According to ML-r2SCAN+rVV10, AuY$_{2}$ (P$\bar{3}$m1) has an elastic constant (C44) of 28.9 GPa.